Surrogate-model predictions

[ML-r2SCAN+rVV10] I4/mmm In(001) on Fd-3m La2Sn2O7(100) (remark: this method failed a lab check: work of separation): interface separation energy = 2 J/m^2
[ML-r2SCAN+rVV10] Sb (0001)/V-ended A15-structured V3Si (001) stack (remark: this method has passed no lab check, and failed one on pairs that react): work of interfacial separation per unit area = 2.2 J/m^2
[ML-r2SCAN+rVV10] Ta2B (101) on top of Ca2Ge (001) (remark: this method failed a lab check: work of separation): interface separation energy = 2.1 J/m^2
[ML-r2SCAN+rVV10] Ce (001)/Si3N4 (0001) (β-silicon nitride type) stack (remark: this method failed its lab check): work of interfacial separation per unit area = 2.8 J/m^2